Machine-learning estimates for possibly hypothetical materials (not first-principles results)

C17H16Cl2N2 [P-1] was studied in ML-DFT-r2SCAN, where its optical dielectric constant calculated with r2SCAN equals 3.0.
monoclinic Au<sub>7</sub>Cs<sub>3</sub>Ga<sub>3</sub>Hf [P2/m, monoclinic] was studied in ML-r2SCAN+rVV10, where its E<sub>form</sub> equals -0.4 eV/atom.
Within ML-DFT-r2SCAN, glassy Sr-Lu-O-N (cation ratio Sr:Lu = 85:15, N/(N+O) = 0.43) (remark: a learned potential made the glass) is found to have an ε<sub>s</sub> of 16.
Within ML-DFT-HSE06, rhombohedral F<sub>6</sub>NaNi [R-3m, rhombohedral] is found to have a high-frequency dielectric constant of 2.7.
Within ML-DFT-HSE06, tetragonal CoO<sub>4</sub>Sb [P-42<sub>1</sub>m, tetragonal] is found to have a high-frequency dielectric constant of 5.2.
Within ML-r2SCAN+rVV10 with HSE06 band edges, CaCd<sub>2</sub>As<sub>2</sub>(0001) [P-3m1] covered by YOF(0001) [R-3m], coincidence cell 2 is found to have a valence band discontinuity ΔE<sub>v</sub> (positive if higher in the film) of -4.1 eV.
glassy Al-Zr-Si-O-N (cation ratio Al:Zr:Si = 42:42:16, N/(N+O) = 0.2) was studied in ML-r2SCAN+rVV10 (remark: a learned potential made the glass), where its E<sub>form</sub> equals -2.9 eV/atom.
Within ML-DFT-r2SCAN, monoclinic GeNi<sub>2</sub>Y<sub>2</sub> [C2/c, monoclinic] is found to have a plasma frequency of 2.4 eV.
Within ML-r2SCAN+rVV10, a (11-23)-oriented rhombohedral Bi<sub>2</sub>S<sub>2</sub>Te surface [R-3m, rhombohedral] is found to have an ionization potential (IP) of 5.6 eV.
Within ML-DFT-r2SCAN, a (10-2)-oriented monoclinic AsFeO<sub>6</sub>Po surface [C2/c, monoclinic] (from the bulk band edges) is found to have an ionization potential (IP) of 6.6 eV.
a (001)-oriented tetragonal LaNSiTe surface [P4/nmm, tetragonal] was studied in ML-DFT-r2SCAN, where its work function equals 4.6 eV.
Within ML-r2SCAN+rVV10, glassy germanium niobium oxide (Nb/(Ge+Nb) = 0.22) (remark: a learned potential made the glass) is found to have an E<sub>form</sub> of -2.0 eV/atom.
the MoTl/a-Al<sub>2</sub>O<sub>3</sub> interface was studied in ML-DFT-r2SCAN (remark: a learned potential made the glass), where its work of adhesion W<sub>ad</sub> for rigid separation equals 0.4 J/m².
monoclinic Ag<sub>5</sub>Sn [C2, monoclinic] was studied in ML-DFT-r2SCAN, where its predicted VBM–CBM gap equals 0.0 eV.
Within ML-DFT-r2SCAN, a neutral Sc vacancy defect in orthorhombic CoSc<sub>2</sub>Si<sub>4</sub>W<sub>3</sub> [C222, orthorhombic] (Sc-rich) is found to have an E<sub>form</sub> of 3.9 eV.
The (2-1-11) surface of Mn3NiBe4 [P31] was studied in ML-DFT-r2SCAN, where its surface energy γ equals 2.3 J/m².